| Compound | Space group | Functional | Reflectance (650 nm) [%] |
|---|---|---|---|
| hexagonal Y18Nb2Al7Ni12 intermetallic | No. 189 | ML-r2SCAN | 55.5 |
| La2Ni4AlGe3 | P-4m2 | ML-r2SCAN | 49.1 |